Machine-learning estimates, not calculations

## α-quartz SiO2, Zr substituting for Si paired with an extra, interstitial Be atom
estimated HSE06 results
remark: shallow levels aren't counted
charge transition level (0/-1) below the conduction band minimum: 0.26 eV

## C (Fd-3m), Ru hopping via vacancies, diamond-cubic, on C's site, paired with a vacancy of C, charge -2
ML-r2SCAN results
diffusion barrier: 7.55 eV

## wurtzite AlN, single C atom replacing N adjacent to the Fe_Al substitutional defect
ML-predicted HSE06 results
defect-pair binding energy for C_N(+4) + Fe_Al(0) → C_N–Fe_Al(+4): 1.75 eV

## baddeleyite-type HfO2, nearest-neighbour configuration of a single Li interstitial and the Be-on-Hf substitution
estimated HSE06 results
binding energy for Be_Hf(-2) + Li_i(+1) → Be_Hf–Li_i(-1): 1.81 eV

## 4H-SiC (P63mc), substitutional Te on the Si sublattice next to a H interstitial
ML-estimated HSE06 results
energy released by the reaction Te_Si(+2) + H_i(+1) → Te_Si–H_i(+3): -0.81 eV

## bixbyite In2O3, one W atom in place of a host In atom adjacent to a single Be interstitial
ML-HSE06 results
binding energy evaluated at the conduction band's bottom: -0.53 eV

## monoclinic ZrO2, complex of Ba on the Zr sublattice and a single La atom replacing Zr at nearest-neighbour separation
ML-estimated HSE06 results
remark: shallow levels aren't counted
transition level above valence band (-1/-3): 1.87 eV

## InGaZnO4 (P2/m), Na_Zn-O_i complex, an ordered alloy
ML-HSE06 results
remark: shallow levels aren't counted
transition level for +2/+1 relative to the VBM: 0.09 eV

## α-Al2O3 (R-3c), Ti occupying one Al site adjacent to B substituting for Al
ML-predicted HSE06 results
remark: shallow levels aren't counted
thermodynamic 0/-1 level above the valence band: 5.94 eV

## β-Si3N4, substitutional Ba on the Si sublattice paired with Br in place of one N atom
estimated HSE06 results
remark: shallow levels aren't counted
+1/0 charge-state transition energy above the VBM: 1.43 eV

## zinc-blende SiGe (F-43m), interstitial Be beside Al replacing a Si atom, an ordered alloy
ML-estimated HSE06 results
pair binding energy at total charge +1: 0.88 eV

## wurtzite ZnO (P63mc), H interstitial beside a Cr interstitial
ML-HSE06 results
remark: shallow levels aren't counted
thermodynamic charge transition level (+4/+3) from the valence band: 0.13 eV

## 2H-MoS2 (P63/mmc), complex of a Sn atom occupying a Mo site and a Te_S substitution
ML-predicted HSE06 results
remark: shallow levels aren't counted
transition level above valence band (0/-1): 0.25 eV

## diamond cubic Si (Fd-3m), nearest-neighbor pair of a K interstitial and F substituting for Si
ML-predicted HSE06 results
neutral-state association energy: 1.68 eV

## ZnSe (F-43m), Ti(i) in the 0 charge state, zinc-blende
surrogate HSE06 results
migration barrier: 1.2 eV

## garnet Y3Al5O12, diffusing Cr interstitials in the +1 charge state
estimated r2SCAN results
migration barrier: 0.63 eV